Estimates for ideal, clean interfaces

[estimated r2SCAN+rVV10] Rh(100)/hexagonal NbN(10-11) stack: work of separation = 4.77 J m-2
[estimated r2SCAN+rVV10] RuAl(110)/KNO3(11-20) stack (remark: this method failed a lab check: work of separation): work of separation = 0.89 J m-2
[estimated r2SCAN+rVV10] RuAl(100)/La2O2Se(0001) stack (remark: this method failed a lab check: work of separation): work of separation = 1.9 J m-2
[estimated r2SCAN+rVV10] Cmcm Pd3S(111) on Cmcm CaAg(001): work of separation = 2.66 J m-2
[estimated r2SCAN+rVV10] Cu2GeTe3(010)/Mo3Te4(01-12) stack: work of separation = 0.49 J m-2
[estimated r2SCAN+rVV10] Hf3Te2(001)/Li3TaO4(001) stack (remark: this method failed a lab check: work of separation): work of separation = 0.34 J m-2
[estimated r2SCAN+rVV10] interface between La(001) and Si3N4(0001) (β-silicon nitride structure) (remark: this method failed its lab check): work of separation = 2.62 J m-2
[estimated r2SCAN+rVV10] Y2C3(100)/Y2BiO2(001) stack: work of separation = 1.83 J m-2
[estimated r2SCAN+rVV10] YbHg(110)/ZrC(100) stack: work of separation = 1.72 J m-2
[estimated r2SCAN+rVV10] Ga(010) on Ti-ended Ti2GaC(0001) (211 MAX structure) (remark: this method has passed no lab check, and failed one on pairs that react): work of separation = 3.82 J m-2
[estimated r2SCAN+rVV10] InP(100)/NiO(100) stack: work of separation = 1.06 J m-2
[estimated r2SCAN+rVV10] fcc Co(110)/CaMgC2O6(10-11) stack (remark: this method failed a lab check: work of separation): work of separation = 0.6 J m-2
[estimated r2SCAN+rVV10] Cu(100)/NbRh3(100) stack: work of separation = 3.82 J m-2
[estimated r2SCAN+rVV10] I-4 Ni3P(110) on Cmcm SnSe(010) (remark: this method failed a lab check: work of separation): work of separation = 1.27 J m-2
[estimated r2SCAN+rVV10] BaO(100)/NaTmS2(10-14) stack: work of separation = 1.11 J m-2
[estimated r2SCAN+rVV10] interface between Pt3Sn(111) and Sn-terminated Ti2SnC(0001) (211 MAX structure) (remark: this method has passed no lab check, and failed one on pairs that react): work of separation = 2.55 J m-2
[estimated r2SCAN+rVV10] F-43m BN(110) on P42/nmc ZrO2(100): work of separation = 2.38 J m-2
[estimated r2SCAN+rVV10] In(001)/Ti2O(01-11) stack: work of separation = 1.95 J m-2
[estimated r2SCAN+rVV10] Ti5Al2C3(0001)/BeTe(111)A stack (remark: this method failed a lab check: work of separation): work of separation = 2.6 J m-2
[estimated r2SCAN+rVV10] Ni3B(011)/LaN(100) stack (remark: this method failed a lab check: work of separation): work of separation = 2.45 J m-2
[estimated r2SCAN+rVV10] P-31m Ta2N(11-2-1) on Pm-3m ThRh3(100): work of separation = 5.18 J m-2
[estimated r2SCAN+rVV10] Sb2S3(101)/SrTiO3(110) stack: work of separation = 0.6 J m-2
[estimated r2SCAN+rVV10] BaAu2O4(112)/ScVO4(101) stack: work of separation = 1.4 J m-2
[estimated r2SCAN+rVV10] Na2HgO2(001)/SnO2(101) stack: work of separation = 0.52 J m-2
[estimated r2SCAN+rVV10] ZrRh3(111)/Na3P(10-10) stack (remark: this method failed a lab check: work of separation): work of separation = 1.44 J m-2
[estimated r2SCAN+rVV10] FeRh(110)/Ni3Ge(110) stack: work of separation = 4.55 J m-2
[estimated r2SCAN+rVV10] YNiBi(100)/cubic CdSe(110) stack: work of separation = 1.1 J m-2
[estimated r2SCAN+rVV10] Pm-3m VIr3(100) on Fm-3m LaMg3(110): work of separation = 3.89 J m-2
[estimated r2SCAN+rVV10] La(001) on OsB2(210) (ruthenium diboride structure) (remark: this method has passed no lab check, and failed one on pairs that react): work of separation = 3.17 J m-2
[estimated r2SCAN+rVV10] LiF(100)/TiPtGe(100) stack: work of separation = 0.45 J m-2
[estimated r2SCAN+rVV10] LaSn3(110)/Fe3O4(110) stack: work of separation = 1.59 J m-2
[estimated r2SCAN+rVV10] P63/mmc Co(0001) on Pmn21 Ag3PS4(010) (remark: this method failed a lab check: work of separation): work of separation = 1.68 J m-2